{"compound": "non-crystalline Al0.65Si0.35O1.218N0.305", "method": "ML-r2SCAN", "remark": "a learned potential made the glass", "estimated band gap (tail states included) [eV]": 3.52}
{"compound": "amorphous Sb18Te49Se33", "method": "ML-r²SCAN+D3", "remark": "a learned potential made the glass", "estimated bandgap energy with band tails omitted [eV]": 0.93}
{"compound": "amorphous Si52Be48 oxynitride with 15% N", "method": "ML-HSE06", "remark": "a learned potential made the glass", "estimated band gap (tail states included) [eV]": 4.90}
{"compound": "non-crystalline As20Sb17Ge10Te40S13", "method": "ML-HSE06", "remark": "a learned potential made the glass", "estimated bandgap energy with band tails omitted [eV]": 1.49}
{"compound": "non-crystalline 23.2Al2O3–45.2SiO2–25.8SrO–5.8Y2O3 (mol%)", "method": "ML-HSE06", "remark": "a learned potential made the glass", "estimated band gap (tail states included) [eV]": 5.45}
{"compound": "amorphous Si76Al16Y8 oxynitride with 37% N", "method": "ML-r2SCAN", "remark": "a learned potential made the glass", "estimated band gap (tail states included) [eV]": 3.56}
{"compound": "amorphous Si49Al34Ta17 oxide", "method": "ML-r2SCAN", "remark": "a learned potential made the glass", "estimated band gap (tail states included) [eV]": 3.83}
{"compound": "non-crystalline 31.2La2O3–25Ta2O5–43.8SiO2 (mol%)", "method": "ML-HSE06", "remark": "a learned potential made the glass", "estimated band gap (tail states included) [eV]": 5.25}
{"compound": "amorphous Ge30Te42Se28", "method": "ML-HSE06", "remark": "a learned potential made the glass", "estimated bandgap energy with band tails omitted [eV]": 1.52}
{"compound": "amorphous Ti19Ga5Te76", "method": "ML-HSE06", "remark": "a learned potential made the glass", "estimated bandgap energy with band tails omitted [eV]": 1.34}
{"compound": "non-crystalline Si0.47La0.47Ti0.06O0.883N0.588", "method": "ML-r2SCAN", "remark": "a learned potential made the glass", "estimated band gap (tail states included) [eV]": 2.69}
{"compound": "non-crystalline Si0.75Y0.22Ti0.03O1.194N0.464", "method": "ML-r2SCAN", "remark": "a learned potential made the glass", "estimated band gap (tail states included) [eV]": 2.85}
{"compound": "non-crystalline Si29Ge18S48Te5", "method": "ML-HSE06", "remark": "a learned potential made the glass", "estimated bandgap energy with band tails omitted [eV]": 2.47}
{"compound": "amorphous Si77Sr23 oxide", "method": "ML-HSE06", "remark": "a learned potential made the glass", "estimated band gap (tail states included) [eV]": 5.41}
{"compound": "non-crystalline Ge0.78Al0.22O1.087N0.535", "method": "ML-HSE06", "remark": "a learned potential made the glass", "estimated band gap (tail states included) [eV]": 3.62}
{"compound": "amorphous Al53S39Sc8 oxynitride with 30% N", "method": "ML-HSE06", "remark": "a learned potential made the glass", "estimated band gap (tail states included) [eV]": 4.15}
{"compound": "non-crystalline Mg0.65Si0.26Ti0.09O1.157N0.129", "method": "ML-HSE06", "remark": "a learned potential made the glass", "estimated band gap (tail states included) [eV]": 4.13}
{"compound": "non-crystalline Ga11Si10Se74Te5", "method": "ML-HSE06", "remark": "a learned potential made the glass", "estimated bandgap energy with band tails omitted [eV]": 1.97}
{"compound": "amorphous Sb73Al27 oxynitride with 13% N", "method": "ML-r2SCAN", "remark": "a learned potential made the glass", "estimated band gap (tail states included) [eV]": 2.38}
{"compound": "non-crystalline 61.2SiO2–17.6Sc2O3–21.2MgO (mol%)", "method": "ML-r2SCAN", "remark": "a learned potential made the glass", "estimated band gap (tail states included) [eV]": 4.31}
{"compound": "non-crystalline Si0.73Ta0.22Y0.05O1.903N0.121", "method": "ML-r2SCAN", "remark": "a learned potential made the glass", "estimated band gap (tail states included) [eV]": 3.31}
{"compound": "non-crystalline Te17P9Sb74", "method": "ML-r²SCAN+D3", "remark": "a learned potential made the glass", "estimated bandgap energy with band tails omitted [eV]": 0.95}
{"compound": "amorphous Mg66S34 oxynitride with 21% N", "method": "ML-HSE06", "remark": "a learned potential made the glass", "estimated band gap (tail states included) [eV]": 4.27}
{"compound": "non-crystalline Ge34As12Se40S14", "method": "ML-HSE06", "remark": "a learned potential made the glass", "estimated bandgap energy with band tails omitted [eV]": 2.06}
{"compound": "non-crystalline As19Si8Te73", "method": "ML-HSE06", "remark": "a learned potential made the glass", "estimated bandgap energy with band tails omitted [eV]": 1.34}
{"compound": "amorphous Al50Mg27Ta23 oxide", "method": "ML-HSE06", "remark": "a learned potential made the glass", "estimated band gap (tail states included) [eV]": 5.12}
{"compound": "non-crystalline 49La2O3–47Ga2O3–4Y2O3 (mol%)", "method": "ML-r2SCAN", "remark": "a learned potential made the glass", "estimated band gap (tail states included) [eV]": 3.75}
{"compound": "non-crystalline As39Ga9Se33Te19", "method": "ML-r²SCAN+D3", "remark": "a learned potential made the glass", "estimated bandgap energy with band tails omitted [eV]": 1.32}
{"compound": "amorphous Si44Ta30Sc26 oxynitride with 25% N", "method": "ML-HSE06", "remark": "a learned potential made the glass", "estimated band gap (tail states included) [eV]": 3.87}
{"compound": "amorphous Sc55S45 oxynitride with 40% N", "method": "ML-HSE06", "remark": "a learned potential made the glass", "estimated band gap (tail states included) [eV]": 3.71}
{"compound": "non-crystalline 53.2Al2O3–28.6SiO2–12.7SrO–5.6La2O3 (mol%)", "method": "ML-r2SCAN", "remark": "a learned potential made the glass", "estimated band gap (tail states included) [eV]": 4.23}
{"compound": "amorphous Sc23Te77", "method": "ML-HSE06", "remark": "a learned potential made the glass", "estimated bandgap energy with band tails omitted [eV]": 1.55}